A machine-learned model estimated all of the following values to approximate the stated functional; they are not calculations or measurements. Some random noise has been added.

Result for a complex of substitutional Be on the Te site and a single Pd atom replacing Te at nearest-neighbour separation in monolayer MoTe2, ML-predicted HSE06 level, binding energy (cost of moving the two defects far apart, all species neutral): 0.6 eV.
In this work, the binding energy (separated minus paired, all defects neutral) for As on the Ga sublattice as a nearest neighbour of one Hf atom in an interstitial position in GaSb (F-43m) at the ML-predicted HSE06 level is 1.5 eV.
The entry for Hf0.5Zr0.5O2 in hafnia's polar orthorhombic form, with Hf and Zr in alternate (001) planes containing an extra Sc atom between lattice sites and Si on the O sublattice as nearest neighbours records the ML-predicted HSE06 complex binding energy (sum of the two neutral formation energies minus that of the neutral pair) as 1.66 eV.
Within the ML-predicted HSE06 approximation, the binding energy (neutral pair relative to its separate neutral parts, positive if bound) for a pair of adjacent defects in monolayer WSe2 comprising an adsorbed Mo atom and the Br-on-Se substitution takes the value 2.55 eV.
In ML-predicted HSE06, the pair binding energy (energy of the isolated neutral defects minus that of the neutral pair) associated with BeO containing one vanadium atom in place of a host Be atom and substitutional Ta on the Be site as nearest neighbours is about 1.40 eV.
Within ML-predicted HSE06, the pair dissociation energy (energy needed to split the neutral pair into isolated neutral defects) for a single Br atom replacing O next to one Zn atom in an interstitial position in wurtzite BeO comes to -1.48 eV.
The binding energy for a complex of Bi occupying one Ga site and Sb on the O sublattice at nearest-neighbour separation in InGaZnO4 (remark: all defects neutral), according to ML-predicted HSE06, is about 1.90 eV.
The complex binding energy (sum of the two neutral formation energies minus that of the neutral pair) for the first-neighbour pair formed by interstitial Ni and a single C interstitial in In2O3, according to ML-predicted HSE06, is 1.31 eV.
